{"compound": "CsCeHgTe3", "space_group": "Cmcm", "method": "ML-DFT-r2SCAN", "hole effective mass [m₀]": 10.3}
{"compound": "orthorhombic YScS3", "space_group": "No. 62", "method": "ML-DFT-r2SCAN", "hole effective mass [m₀]": 0.68}
{"compound": "orthorhombic NaGaTe2", "space_group": "No. 43", "method": "ML-r2SCAN+rVV10", "hole effective mass [m₀]": 0.80}
{"compound": "monoclinic Cd(IO3)2", "space_group": "No. 14", "method": "ML-r2SCAN+rVV10", "hole effective mass [m₀]": 3.9}
{"compound": "trigonal Sr3P2S8", "space_group": "No. 164", "method": "ML-HSE06 with spin-orbit coupling where it matters, averaged at 300 K", "avg. m_h* at the HSE06 level [m₀]": 0.79}
{"compound": "rhombohedral Sr3Nb2O8", "space_group": "No. 148", "method": "ML-DFT-r2SCAN", "hole effective mass [m₀]": 7.8}
{"compound": "monoclinic Cu2In2Zr3Se8", "space_group": "No. 12", "method": "ML-DFT-r2SCAN", "hole effective mass [m₀]": 0.57}
{"compound": "tetragonal Na3Tl8BiF14", "space_group": "No. 87", "method": "ML-DFT-r2SCAN", "hole effective mass [m₀]": 2.52}
{"compound": "monoclinic Be2NiRuO6", "space_group": "No. 14", "method": "ML-r2SCAN+U", "hole effective mass [m₀]": 3.6}
{"compound": "ThGe4HNO2F10", "space_group": "Cm", "method": "ML-DFT-r2SCAN", "hole effective mass [m₀]": 3.9}
{"compound": "tetragonal BiYSe2F2", "space_group": "No. 99", "method": "ML-DFT-r2SCAN", "hole effective mass [m₀]": 0.43}
{"compound": "rhombohedral Ba2TmNbO6", "space_group": "No. 148", "method": "ML-DFT-r2SCAN", "hole effective mass [m₀]": 2.53}
{"compound": "orthorhombic Cs2MnPS4", "space_group": "No. 70", "method": "ML-r2SCAN+rVV10", "hole effective mass [m₀]": 6.6}
{"compound": "triclinic TlAuI6", "space_group": "No. 2", "method": "ML-r2SCAN+rVV10", "hole effective mass [m₀]": 1.13}
{"compound": "orthorhombic Nd2TeS2", "space_group": "No. 71", "method": "ML-r2SCAN+rVV10", "hole effective mass [m₀]": 0.73}
{"compound": "tetragonal Li2TlCa4InO8", "space_group": "No. 99", "method": "ML-r2SCAN+rVV10", "hole effective mass [m₀]": 1.05}
{"compound": "trigonal ordered CsGdTe0.5S1.5", "space_group": "No. 156", "method": "ML-r2SCAN+rVV10", "hole effective mass [m₀]": 0.84}
{"compound": "VO2F", "space_group": "Amm2", "method": "ML-DFT-r2SCAN", "hole effective mass [m₀]": 2.24}
{"compound": "monoclinic ordered Rb0.5Na0.5K3SiSe4", "space_group": "No. 12", "method": "ML-DFT-r2SCAN", "hole effective mass [m₀]": 4.9}
{"compound": "monoclinic Sr2SiVO6", "space_group": "No. 12", "method": "ML-r2SCAN+U", "hole effective mass [m₀]": 6.4}
{"compound": "monoclinic Na9Cd2Br9Cl4", "space_group": "No. 6", "method": "ML-r2SCAN+rVV10", "hole effective mass [m₀]": 2.96}
{"compound": "monoclinic HoPtF7", "space_group": "No. 14", "method": "ML-DFT-r2SCAN", "hole effective mass [m₀]": 9.8}
{"compound": "trigonal TiTaSbO6", "space_group": "No. 163", "method": "ML-DFT-r2SCAN", "hole effective mass [m₀]": 0.49}
{"compound": "Na2AgHgF8", "space_group": "P-1", "method": "ML-DFT-r2SCAN", "hole effective mass [m₀]": 12.1}